Machine-learning estimates, not calculations

ML-estimated r2SCAN+rVV10 run on MgTe2O5 (001) [Pbcn] on Ca2Nb2O7 (110) [Fd-3m] finished: work of separation = 0.5 J m⁻²
ML-estimated r2SCAN+rVV10 run on Nb2AlC (0001) [P63/mmc] on CuAu3 (100) [Pm-3m] finished: work of separation = 4.3 J m⁻²
ML-estimated r2SCAN+rVV10 run on Ag2GeS3 (100) [Cmc21] on PbTe (110) [Fm-3m] finished: work of separation = 0.4 J m⁻²
ML-estimated r2SCAN+rVV10 run on NbIr3 (110) [Pm-3m] on CuAl (11-2) [C2/m] finished: work of separation = 4.9 J m⁻²